Surrogate-model predictions

According to estimated DFT-HSE06, the O–vacancy pair moving on the Te sublattice in zincblende cadmium telluride [F-43m] (doubly negative) has a migration barrier of 1.88 eV.

According to ML-estimated DFT-HSE06, Ta_i diffusion in θ-aluminum oxide [C2/m] (doubly positive) has a migration barrier of 1.63 eV.

According to ML-estimated DFT-HSE06, W_i diffusion in zincblende zinc telluride [F-43m] (singly positive) has a migration barrier of 1.18 eV.

According to ML-predicted DFT-r2SCAN, the Nb–vacancy pair moving on the N sublattice in rocksalt titanium mononitride [Fm-3m] has a migration barrier of 3.92 eV.